Approximate values: calculated results with some random noise added.

The approximate r2SCAN partition energy (inside AlN less inside GaN) for Mg in place of Al or Ga at the interface of AlN on GaN(0001) (2.85×10¹⁴ per cm²) is about 0.1 eV.
For selenium substituted for germanium or silicon at the interface of Si₀.₇₅Ge₀.₂₅ grown on Si(001) (at a coverage of 1.69 × 10¹⁴ atoms cm⁻²) (remark: the alloy is an ordered stand-in), the partition energy (inside Si0.75Ge0.25 less inside Si) at the approximate HSE06 level of theory is about -0.20 eV.
Next is Bi in place of Ge or Si at the interface of Si0.75Ge0.25 on Si(110) (1.19×10¹⁴ per cm²) (remark: the alloy is an ordered stand-in), where approximate HSE06 puts the partition energy (inside Si0.75Ge0.25 less inside Si) at -0.1 eV.
For substitutional Sb on Ge or Si sites at the Si/Si₀.₇₅Ge₀.₂₅(001) heterointerface (at a coverage of 1.66 × 10¹⁴ atoms cm⁻²) (remark: the alloy is an ordered stand-in), the approximate r2SCAN partition energy (inside Si less inside Si0.75Ge0.25) is about -0.02 eV.
